According to ML-r²SCAN+rVV10, glassy Zr$_{0.63}$Na$_{0.24}$Ti$_{0.13}$O$_x$ (remark: a learned potential made the glass) has a Young's modulus of 107 GPa.
According to ML-r²SCAN+rVV10, C$_{13}$H$_{11}$Cl$_2$N in P-1, No. 2 has a predicted band gap of 3.19 eV.
At the ML-r2SCAN meta-GGA level, glassy silicon strontium oxynitride (Si$_{0.55}$Sr$_{0.45}$O$_{0.824}$N$_{0.484}$) (remark: a learned potential made the glass) shows a predicted gap with tail states of 2.94 eV.
At the ML-r²SCAN+rVV10 level, AuP$_{10}$(011) surface in P-1, No. 2 (from the bulk band edges) shows an ionization potential of 5.19 eV.
According to ML-r²SCAN+rVV10, Rb$_2$SbICl$_4$ in P-1, No. 2 has a formation energy of -1.61 eV/atom.
At the ML-r2SCAN meta-GGA level, ZrNbIn$_2$Ni$_2$TePd in P4mm, No. 99 shows a plasma frequency of 3.19 eV.
At the ML-r²SCAN with HSE06 band edges level, a ZrCr$_2$/GaAs(100) Schottky junction (remark: this method failed a lab check) shows an electron barrier of 0.55 eV.
At the ML-r²SCAN+rVV10 level, a bilayer of TaTe$_4$Cl (remark: this method failed a lab check) shows a work of separation of 0.308 J/m².
At the ML-r2SCAN meta-GGA level, HfMg$_6$Te$_4$Se$_4$ in C2/m, No. 12 shows a hole mass of 0.53 m_e.
According to ML-r2SCAN meta-GGA, GdIn$_3$O$_6$(11-22) surface in P-3m1, No. 164 has a surface energy of 1.12 J/m2.
At the ML-HSE06 hybrid DFT level, Ac2Si2S7 in P21/c shows a predicted band gap of 3.75 eV.
At the ML-r2SCAN meta-GGA level, La$_2$CaNi$_6$ in P6/mmm, No. 191 shows a plasma frequency of 2.49 eV.
According to ML-r²SCAN+rVV10, 1L-phosphorene in contact with RuO$_2$(110) has a unrelaxed work of separation of 2.14 J/m².
According to ML-r²SCAN+rVV10, glassy Sb$_{0.45}$S$_{0.41}$Te$_{0.14}$ (remark: a learned potential made the glass) has a Young's modulus of 20.6 GPa.
At the ML-r²SCAN+rVV10 level, Eu$_2$PBr in R-3m, No. 166 shows a plasma frequency of 0.87 eV.
At the ML-r²SCAN+rVV10 level, TiN(001) on a Mo-ended Mo$_2$B(001) (CuAl2 structure) substrate (remark: this method failed a lab check) shows a work of separation of 3.11 J/m².
At the ML-r2SCAN meta-GGA level, a dilute Ca solute in Sn in I4/mmm shows a heat of solution from its element of -1.15 eV.
At the ML-HSE06 hybrid DFT level, C$_{22}$H$_{24}$S$_2$(001) surface in P-1, No. 2 (from the bulk band edges) shows an ionization potential of 5.01 eV.
According to ML-r²SCAN+rVV10, glassy K$_{0.67}$Hf$_{0.22}$Zr$_{0.11}$O$_x$ (remark: a learned potential made the glass) has a Young's modulus of 41.4 GPa.
According to ML-r2SCAN meta-GGA, the (10-11) surface of Ni4PtSn in P6/mmm has a work function of 4.58 eV.
At the ML-r2SCAN meta-GGA level, strontium aluminosilicate in R-3m, No. 166 shows a static dielectric constant of 7.2.
At the ML-r²SCAN+rVV10 with HSE06 band edges level, hexagonal WSe$_2$(0001) covered by cubic KCl(100) shows a valence offset (film less substrate) of -2.20 eV.
According to ML-r²SCAN+rVV10 with HSE06 band edges, hexagonal NbAu$_2$(10-10) on pyrochlore-type La$_2$Zr$_2$O$_7$(110) (remark: this method failed a lab check) has an electron barrier of 1.29 eV.
According to ML-r²SCAN+rVV10, a film of cubic K$_2$O(111) on cubic AlAs(110) (remark: this method failed a lab check) has a work of separation of 0.33 J/m².